At the ML-r²SCAN level, a dilute Ti solute in As (space group P63/mmc) shows a solution energy relative to the elemental solute of -0.4 eV.